| Compound | Space group | Case | Theory | Result |
|---|---|---|---|---|
| Sc2GeCl2 | R-3m | - | ML-r2SCAN+rVV10 | electron DOS effective mass 1.9 m0 |
| Co3Mn2 | Pnma | - | ML-DFT (r2SCAN) | spin polarization ratio at the Fermi energy (absolute value) 39 % |
| Na3Li2IO6 | C2/m | - | ML-DFT (r2SCAN) | cohesive energy (E_coh) 3.6 eV per atom |
| ZnF2 | P42/mnm | neutral Zn vacancy, zinc-rich environment | ML-DFT (r2SCAN) | Δμ_tot 1.9 Bohr magnetons |